Compound, Space group, Case, Method, Remark, Result
potassium tellurate(VI), "Pbcn, No. 60", "neutral vacant oxygen site, O-rich", ML-r²SCAN+rVV10, -, E_form 1.80 eV
I4/mmm Ba2SnO4(001) on R-3m RbTmO2(0001), -, -, ML-r²SCAN+rVV10 with HSE06 band edges, 4f levels left out, hole barrier from the film into the substrate -2.84 eV